ML-DFT (r2SCAN) predicts that SrMg2Cu6Ag2Ir (R3m, No. 160) has an average interband contribution to Im(ε) in the 800–2500 nm range of 47.9.
ML-DFT (r2SCAN) gives La4ZnAl2 (R-3m, No. 166) an average interband contribution to Im(ε) in the 800–2500 nm range of 34.7.